Machine-learning estimates, not calculations

| crystal | system | method | result |
|---|---|---|---|
| ferroelectric orthorhombic HfO₂ | Mg dopant on a Hf site neighboring Ni at an interstitial site (Mg_Hf–Niᵢ) | ML-estimated HSE06 | binding energy (positive if they attract) (between neutral defects) 5.01 eV |
| c-BN | Ca dopant on a B site neighboring antisite N on the B sublattice (CaB–NB) | surrogate HSE06 | binding energy (positive if they attract) (Ca_B(0) + N_B(+2) → Ca_B–N_B(+2)) 1.91 eV |
| AlN | P dopant on a N site neighboring a Sn dopant on an Al site (PN–SnAl) | estimated HSE06 | binding energy (positive if they attract) (P_N(0) + Sn_Al(-1) → P_N–Sn_Al(-1)) 0.64 eV |
| α-Al₂O₃ | B dopant on an Al site neighboring a Cd dopant on an Al site (BAl–CdAl) | ML-HSE06 | binding energy (positive if they attract) (B_Al(+1) + Cd_Al(0) → B_Al–Cd_Al(+1)) 0.73 eV |